Machine-learning estimates, not calculations

ML-HSE06 run on 2H-WS2 (P63/mmc), chlorine at a sulfur site beside boron on the tungsten site (remark: shallow levels aren't counted) finished: transition level above valence band (0/-1) = 0.09 eV
estimated HSE06 run on zircon (ZrSiO4), complex of the In_Zr substitutional defect and Ag on the Zr sublattice at nearest-neighbour separation finished: energy gain upon Ag_Zr(-2) + In_Zr(-1) → Ag_Zr–In_Zr(-3) = -0.41 eV
estimated HSE06 run on β-Ga2O3, one Ti atom in place of a host Ga atom with a single Ta atom replacing Ga as its nearest neighbour finished: neutral-state association energy = 0.08 eV
ML-estimated HSE06 run on Cu2O (Pn-3m), complex of an Y atom occupying a Cu site and an extra, interstitial Co atom finished: Fermi-level-dependent binding energy at the valence band's top = -1.82 eV
ML-HSE06 run on HfZrO4 (Pc), extra, interstitial cobalt atom beside an arsenic atom occupying a hafnium site, an ordered alloy finished: binding energy with the Fermi level at mid-gap = 0.49 eV
estimated r2SCAN run on In2O3 (Ia-3), P migration by the vacancy mechanism, bixbyite, on In's site, paired with a vacancy of In, charge -1 finished: diffusion barrier = 2.66 eV
ML-HSE06 run on SiGe, ordered as zinc blende (the real alloy is random), Cr on Si's site next to S on Ge's site finished: neutral-state association energy = 1.22 eV
ML-predicted HSE06 run on α-quartz SiO2 (P3221), N on O's site next to Na on Si's site (remark: shallow levels aren't counted) finished: location of ε(+2/+1) above the valence band edge = 1.68 eV